Formula, Space group, System, Theory, Ionization energy [eV]
YNaC2O6(001) slab, C2/c, from the bulk band edges, ML-r2SCAN meta-GGA, 7.20
KLaFeC6O6(0001) slab, P-31c, from the bulk band edges, ML-r2SCAN meta-GGA, 4.16